Surrogate-model predictions

surrogate r2SCAN+rVV10 run on Be(0001) on Y-ended YB2(0001) (aluminium diboride structure) (remark: this method has passed no lab check, and failed one on pairs that react) finished: work of separation = 2.78 J/m²
surrogate r2SCAN+rVV10 run on Fd-3m LaNi2(111) on Immm CsO(010) (remark: this method failed a lab check: work of separation) finished: work of separation = 0.88 J/m²
surrogate r2SCAN+rVV10 run on CoGe2(110) [Cmce]/Tm(10-10) [P63/mmc] interface finished: work of separation = 3.6 J/m²
surrogate r2SCAN+rVV10 run on I-43m Ca4Al6O13(100) on P4/nmm SnO(001) finished: work of separation = 0.31 J/m²
surrogate r2SCAN+rVV10 run on Pm-3m AuZn(100) on Pnma NiSi(001) finished: work of separation = 2.56 J/m²
surrogate r2SCAN+rVV10 run on GeTe(11-20) [R3m]/SrCaSi(100) [Pnma] interface finished: work of separation = 1.24 J/m²
surrogate r2SCAN+rVV10 run on Fm-3m YPo(100) on Cmcm ZrSi2(010) finished: work of separation = 2.18 J/m²
surrogate r2SCAN+rVV10 run on Pca21 ZrO2(100) on C2/m ZnV2O6(001) finished: work of separation = 1.36 J/m²
surrogate r2SCAN+rVV10 run on PtSi(100) [Pnma]/Co(100) [Fm-3m] interface finished: work of separation = 3.55 J/m²
surrogate r2SCAN+rVV10 run on ZrB2(0001) [P6/mmm]/MoO2(100) [P21/c] interface finished: work of separation = 3.45 J/m²
surrogate r2SCAN+rVV10 run on TiGa3(112) [I4/mmm]/CaAg(010) [Cmcm] interface finished: work of separation = 1.57 J/m²
surrogate r2SCAN+rVV10 run on Imma BaAg2(011) on Fd-3m TiW(110) [bcc (110)] finished: work of separation = 1.91 J/m²
surrogate r2SCAN+rVV10 run on W(100) [Im-3m]/AlF3(01-12) [R-3c] interface (remark: this method failed a lab check: work of separation) finished: work of separation = 0.89 J/m²
surrogate r2SCAN+rVV10 run on ZrSi(010) [Cmcm]/Li2CeP2(0001) [P-3m1] interface (remark: this method failed a lab check: work of separation) finished: work of separation = 0.69 J/m²
surrogate r2SCAN+rVV10 run on YSi2(11-20) [P6/mmm]/Hf5Te4(110) [I4/m] interface finished: work of separation = 1.21 J/m²
surrogate r2SCAN+rVV10 run on P21/c NdS2(010) on F-43m TiPtGe(100) finished: work of separation = 1.76 J/m²
surrogate r2SCAN+rVV10 run on Fm-3m TiC(100) on Fdd2 Y3Ge5(001) finished: work of separation = 1.5 J/m²
surrogate r2SCAN+rVV10 run on MgB2(10−11)–Hf(0001) interface (remark: this method has passed no lab check, and failed one on pairs that react) finished: work of separation = 4.09 J/m²
surrogate r2SCAN+rVV10 run on Ir(111) on WSi2(110) (molybdenum disilicide structure) (remark: this method has passed no lab check, and failed one on pairs that react) finished: work of separation = 4.75 J/m²
surrogate r2SCAN+rVV10 run on Ir2Si(100) [Pnma]/BaMoO4(112) [I41/a] interface (remark: this method failed a lab check: work of separation) finished: work of separation = 1.06 J/m²
surrogate r2SCAN+rVV10 run on Ti5Te4(110) [I4/m]/GdTaO4(11-1) [P2/c] interface (remark: this method failed a lab check: work of separation) finished: work of separation = 0.49 J/m²
surrogate r2SCAN+rVV10 run on LaMg(100) [Pm-3m]/YPd3(110) [Pm-3m] interface finished: work of separation = 3.5 J/m²
surrogate r2SCAN+rVV10 run on ZrTe(10-11) [P-6m2]/LaZn(110) [Pm-3m] interface finished: work of separation = 2.19 J/m²
surrogate r2SCAN+rVV10 run on NbSi2(10-10) [P6222]/YSi2(001) [I41/amd] interface finished: work of separation = 2.6 J/m²